Surrogate-model predictions

Within ML-estimated r2SCAN+rVV10, P63/mmc Hf(0001) on R-3m Bi2Se3(0001) (remark: this method failed a lab check: work of separation) is found to have a work of separation of 2.63 J/m^2. P42/ncm AuBr(001) on P63/mmc K3As(0001) was studied in ML-estimated r2SCAN+rVV10, where its work of separation equals 0.66 J/m^2. Within ML-estimated r2SCAN+rVV10, a PbI₂(0001) (P6₃mc)/YOF(0001) (R3̄m) junction is found to have a work of separation of 0.21 J/m^2. Within ML-estimated r2SCAN+rVV10, a SrZrO₃(001) (Pnma)/LaRhO₃(001) (Pnma) junction is found to have a work of separation of 3.23 J/m^2. Within ML-estimated r2SCAN+rVV10, a V₂B₃(010) (Cmcm)/TaNi₂(001) (I4/mmm) junction is found to have a work of separation of 5.05 J/m^2. a MnIr(110) (P4/mmm)/Nd₂O₃(011̄1) (P3̄m1) junction was studied in ML-estimated r2SCAN+rVV10 (remark: this method failed a lab check: work of separation), where its work of separation equals 1.84 J/m^2. Pm-3m BaZrO3(100) on Fm-3m BaO(100) was studied in ML-estimated r2SCAN+rVV10, where its work of separation equals 1.43 J/m^2. Within ML-estimated r2SCAN+rVV10, a HoTl(110) (Pm3̄m)/VIr₃(111) (Pm3̄m) junction is found to have a work of separation of 3.55 J/m^2. Within ML-estimated r2SCAN+rVV10, a Tm(0001) (P6₃/mmc)/ScRh₃(111) (Pm3̄m) junction is found to have a work of separation of 3.98 J/m^2. P-62m TaN(10-11) on P4/mbm Hf3Ge2(110) was studied in ML-estimated r2SCAN+rVV10, where its work of separation equals 3.49 J/m^2. a Zr(0001) (P6₃/mmc)/ScRh₃(110) (Pm3̄m) junction was studied in ML-estimated r2SCAN+rVV10, where its work of separation equals 5.19 J/m^2. Within ML-estimated r2SCAN+rVV10, a NdZn(100) (Pm3̄m)/V(111) (Im3̄m) junction is found to have a work of separation of 3.41 J/m^2. a GeO₂(110) (P4₂/mnm)/BaO₂(001) (I4/mmm) junction was studied in ML-estimated r2SCAN+rVV10, where its work of separation equals 0.65 J/m^2. a Rh(110) (Fm3̄m)/RuTe₂(110) (Pa3̄) junction was studied in ML-estimated r2SCAN+rVV10 (remark: this method failed a lab check: work of separation), where its work of separation equals 2.84 J/m^2. a V₃Sb(100) (Pm3̄n)/YbSi₂(112̄0) (P6/mmm) junction was studied in ML-estimated r2SCAN+rVV10, where its work of separation equals 2.55 J/m^2. Within ML-estimated r2SCAN+rVV10, a Hf₅Ge₃(101̄0) (P6₃/mcm)/ZnS(110) (F4̄3m) junction (remark: this method failed a lab check: work of separation) is found to have a work of separation of 2.39 J/m^2. Fm-3m Cu(111) on Pm-3m NdCd(110) was studied in ML-estimated r2SCAN+rVV10, where its work of separation equals 2.5 J/m^2. Within ML-estimated r2SCAN+rVV10, an Ir(110) (Fm3̄m)/C(0001) (P6₃/mmc) junction is found to have a work of separation of 0.85 J/m^2. Within ML-estimated r2SCAN+rVV10, a HfTe₂(0001) (P3̄m1)/Sb₂TeSe₂(0001) (R3m) junction (remark: this method failed a lab check: work of separation) is found to have a work of separation of 0.32 J/m^2. Within ML-estimated r2SCAN+rVV10, R-3m HgIn(10-14) on P63/m Si3N4(10-10) (remark: this method failed a lab check: work of separation) is found to have a work of separation of 1.7 J/m^2. R-3m PdCoO2(0001) on P63mc Ru7B3(0001) was studied in ML-estimated r2SCAN+rVV10, where its work of separation equals 4.76 J/m^2. a Bi₂GeTe₄(0001) (R3̄m)/MgI₂(0001) (P3̄m1) junction was studied in ML-estimated r2SCAN+rVV10, where its work of separation equals 0.23 J/m^2. a LiBr(100) (Fm3̄m)/CaGeN₂(001) (I4̄2d) junction was studied in ML-estimated r2SCAN+rVV10, where its work of separation equals 0.85 J/m^2. Within ML-estimated r2SCAN+rVV10, a Pt(111) (Fm3̄m)/InGaAs₂(001) (P4̄m2) [zincblende (100)] junction (remark: this method failed a lab check: work of separation) is found to have a work of separation of 2.43 J/m^2.